Estimated by a model fitted to DFT

h-BN (P63/mmc), B on N's site next to Sc on B's site by ML-HSE06 → binding energy (positive if they attract) (B_N(-2) + Sc_B(0) → B_N–Sc_B(-2)) 0.9 eV
wurtzite GaN, I_i, q = +1 by ML-estimated HSE06 → activation energy for migration 1.31 eV
ZnO (P63mc), Pd migration by the interstitial mechanism, wurtzite, charge +3 by ML-r2SCAN → activation energy for migration 0.96 eV
4H-SiC, substitutional Se on the Si sublattice next to a C_i interstitial by surrogate HSE06 → energy gain upon Se_Si(+1) + C_i(0) → Se_Si–C_i(+1) 1.59 eV